Machine-learned estimates follow: all values approximate what the named method would give, and none is a calculation or measurement. Some random noise has been added.

When an interface between Mg and Si(110) containing a substitutional Mg atom (remark: an idealized interface) is treated with ML-predicted r2SCAN, the segregation energy (negative when the best interface site is more stable than a site inside the semiconductor) is -2.24 eV.
Evaluating the incremental binding energy (separate cluster and interstitial minus the combined complex, all neutral) for an extra C atom between lattice sites attached to the Mg3V cluster in germanium with ML-predicted HSE06 gives 3.1 eV.
Based on ML-predicted HSE06, the stepwise interstitial binding energy for the defect in germanium made by adding a single Cr interstitial to a vacancy with three Se on neighbouring lattice sites (remark: all defects neutral) is estimated at about 1.7 eV.
At the ML-predicted r2SCAN level, the impurity-modified work of separation for the V(110)/Ti5Si3(10-10) (Mn5Si3 structure) junction incorporating an amount of Al equivalent to 0.42 ML (remark: not checked against measurements) is 2.8 J/m².
The value we adopt for the ML-predicted HSE06 pair stabilization energy (energy saved by combining two neutral defects into a neutral complex) of Mn on the Ge sublattice and the Co interstitial in adjacent positions in the SiGe, ordered as zinc blende (the real alloy is random) lattice is 1.8 eV.
For a system consisting of an overlayer of Cu(001) on V-ended 211 MAX-type V2AlC(0001) with 9.9e14 atoms/cm² of B at the buried interface (remark: not checked against measurements), the ML-predicted r2SCAN interfacial work of separation is 4.0 J/m2.
Here the relaxed interfacial work of separation for the In(101)/V-ended aluminium diboride-type VB2(0001) boundary decorated with 0.57 ML of C (remark: not checked against measurements) is given by ML-predicted r2SCAN as 1.69 J/m2.
The ML-predicted r2SCAN data give the interfacial segregation energy for a single Se atom replacing Si at an interface site in the Ti2Cu3/Si(001) stack (remark: an idealized interface) as -2.67 eV.
We consider the Ni2Ge/Ge(001) heterointerface hosting an extra Ru atom between lattice sites (remark: an idealized interface), for which the ML-predicted r2SCAN minimum segregation energy (interface minus semiconductor interior, at the most favourable site) is -3.0 eV.
For the nearest-neighbour pair of a single Te atom replacing O and Cl at a site normally held by O in θ-Al2O3 (remark: all defects neutral), ML-predicted HSE06 gives the binding energy as -0.9 eV.
The ML-predicted HSE06 prediction for the association energy (energy released on pairing, with all species neutral) of the first-neighbour pair formed by C at a site normally held by Si and one Au atom in an interstitial position in silicon is 0.5 eV.
Our ML-predicted r2SCAN estimate of the interfacial work of separation (both surfaces relaxed, impurity retained by the one that binds it more strongly) for Au(111) on Mo-ended MoB2(0001) (rhombohedral MoB2 structure) with 5.5 atoms of S per square nanometre trapped beneath the film (remark: not checked against measurements) is about 0.4 J/m².
Applied to substitutional La on the Sc site and a single As atom replacing O on neighbouring sites in Sc2O3, ML-predicted HSE06 gives the pair binding energy (neutral charge states, negative if unbound) as -0.01 eV.
The predicted segregation energy for an interstitial Ru atom at the LaSn3 (relaxed from COD 5910073)/Si(110) interface (remark: an idealized interface), using ML-predicted r2SCAN, is -2.0 eV.
